Machine-learning estimates, not calculations

Compound; Space group; Case; Method; Remark; Result
diamond cubic Si; Fd-3m; complex of Pt at a Si site and interstitial Be; ML-HSE06; shallow levels aren't counted; 0/-1 level, VBM-referenced 0.89 eV
low quartz (SiO2); -; nearest-neighbor pair of an O_i interstitial and Y at a Si site; ML-predicted HSE06; -; binding energy when E_F lies at the valence band's top 1.85 eV
baddeleyite-type HfO2; -; B_Hf-O_i complex; surrogate HSE06; -; binding energy (attraction positive) for B_Hf(-1) + O_i(0) → B_Hf–O_i(-1) 0.8 eV
wurtzite AlN; -; Zr_Al-Cr_i complex; ML-predicted HSE06; shallow levels aren't counted; +2/+1 level relative to the VBM 2.89 eV
zinc-blende InP; -; P_In-Te_P complex; estimated HSE06; -; neutral binding energy 0.77 eV
alpha-quartz GeO2; P3121; nearest-neighbor pair of interstitial Co and substitutional Hf on the Ge sublattice; ML-predicted HSE06; shallow levels aren't counted; +1/-1 thermodynamic level below the CBM 0.54 eV
hafnon, HfSiO4; -; single La atom replacing Hf as a nearest neighbour of the Sr_Si substitutional defect; ML-HSE06; -; pair binding energy at total charge +3 0.42 eV
zinc-blende AlAs; F-43m; fluorine substituting for arsenic beside beryllium substituting for aluminum; estimated HSE06; -; pair binding energy (Be_Al(-1) + F_As(0) → Be_Al–F_As(-1)) 0.48 eV
monoclinic ZrO2; -; nearest-neighbour pair of the C interstitial and the N_i defect; ML-estimated HSE06; -; fixed-charge binding energy for C_i(+1) + N_i(-1) → C_i–N_i(0) 1.91 eV
zinc-blende CdTe; -; Br on the Te sublattice and an extra Na atom between lattice sites side by side; ML-estimated HSE06; -; binding energy evaluated at the valence band's top -0.24 eV
HfZrO4; Pc; complex of Ge at a Zr site and Si in place of one Zr atom, an ordered alloy; estimated HSE06; -; binding energy (positive if they attract) (Ge_Zr(0) + Si_Zr(0) → Ge_Zr–Si_Zr(0)) 0.6 eV
molybdenite (MoS2); P63/mmc; substitutional C on the S site directly beside the Si_Mo substitutional defect; ML-estimated HSE06; -; binding energy with pair and constituents neutral 0.81 eV
zinc-blende GaAs; -; complex of the Ga monovacancy and the Fe-on-Ga substitution at nearest-neighbour separation; ML-estimated HSE06; -; pair binding energy at total charge 0 0.26 eV
wurtzite GaN; P63mc; copper atom occupying a gallium site next to zinc at a gallium site; ML-estimated HSE06; shallow levels aren't counted; -1/-2 level, VBM-referenced 1.15 eV
theta-Al2O3; -; first-neighbour pair formed by the As_O substitutional defect and Mo occupying one Al site; estimated HSE06; shallow levels aren't counted; transition level above valence band (+1/0) 2.91 eV
zinc-blende GaP; F-43m; interstitial Be next to interstitial vanadium (V, which isn't a vacancy); surrogate HSE06; -; association energy for Be_i^{2+} + vanadium_i^{+} -> (Be_i-vanadium_i)^{3+} (isolated defects minus complex) -0.34 eV
tetragonal SrTiO3; I4/mcm; tin substituting for titanium beside phosphorus in place of one strontium atom; estimated HSE06; shallow levels aren't counted; transition level for +1/-1 relative to the VBM 3.1 eV
cassiterite (SnO2); -; S_O substitutional defect next to Ca occupying one Sn site; ML-estimated HSE06; -; defect-pair binding energy for Ca_Sn(-2) + S_O(0) → Ca_Sn–S_O(-2) 0.34 eV
bixbyite In2O3; Ia-3; single Ti atom replacing In in the first coordination shell of the Cu interstitial; ML-estimated HSE06; shallow levels aren't counted; ε(+3/+2) measured down from the conduction band edge 1.52 eV
4H-SiC; -; Mn_C-Ti_Si complex; estimated HSE06; -; stabilization energy of the pair in Mn_C(+2) + Ti_Si(0) → Mn_C–Ti_Si(+2) 0.89 eV
crystalline InGaZnO4, with Ga and Zn ordered in rows; -; Ca_i carrying total charge +2; ML-r2SCAN; -; activation energy for migration 1.16 eV
beta-Ga2O3; C2/m; Mo on Ga's site next to W on Ga's site; ML-HSE06; -; binding energy (positive if they attract) (Mo_Ga(+1) + W_Ga(+1) → Mo_Ga–W_Ga(+2)) -0.35 eV
zinc-blende SiGe; -; complex of phosphorus on the germanium site and interstitial cobalt, an ordered alloy; ML-predicted HSE06; -; energy released by the reaction P_Ge(+1) + Co_i(0) → P_Ge–Co_i(+1) 0.08 eV
germanium; -; interstitial H beside a Be_Ge substitution; ML-estimated HSE06; -; charge-conserving binding energy for Be_Ge(-2) + H_i(+1) → Be_Ge–H_i(-1) 1.12 eV
cuprite Cu2O; -; K in interstitial configuration [+1]; ML-estimated r2SCAN; -; migration barrier 0.23 eV
bixbyite Y2O3; -; 1NN complex of Zr substituting for Y with substitutional Sn on the Y site; ML-estimated HSE06; -; energy released by the reaction Sn_Y(-1) + Zr_Y(0) → Sn_Y–Zr_Y(-1) 0.49 eV
2H-WS2; P63/mmc; Mo_W-Ti_W complex; ML-predicted HSE06; shallow levels aren't counted; transition level for 0/-1 relative to the VBM 0.15 eV
CaF2; -; Cl_F–V_F pair in charge state -1, fluorite-type; estimated r2SCAN; -; migration barrier 2.8 eV
cubic BN; -; -3 state of the Lu_B-V_B pair; ML-predicted r2SCAN; -; energy barrier for diffusion (excluding formation) 3.75 eV